compound; space group; case; functional; remark; result
Ca5Ga2Si; I4/mcm; -; ML-r²SCAN; -; unscreened plasma frequency 2.15 eV
GaN; P63mc; Be on Ga's site; ML-r²SCAN; further charges may be stable; (0/-1) charge transition level above the VBM 0.36 eV
Hf2N3Ti2; C2/m; -; ML-r2SCAN, quasi-harmonic to first order; -; average linear CTE at room temperature (r2SCAN) 6.3 10⁻⁶/K
HfNi2O4; Fd-3m; Ni diffusion via vacancies, ion charge: 2, path: the easiest; ML-HSE06 on a learned potential's paths; -; migration barrier 1.21 eV
TbPd2PtAs; I-42m; -; ML-r²SCAN; -; elastic shear modulus 36.8 GPa
CaMoO4 (calcium molybdenum oxide); P2/c; -; ML-r²SCAN; -; electron effective mass m* 3.2 m0
Cs2PbTl2; C2/c; -; ML-r²SCAN; -; incompressibility 12.7 GPa
ZnS(110)–Pt3Pb interface; -; -; ML-r2SCAN with HSE06 band edges; this method failed a lab check; electron barrier height 1.75 eV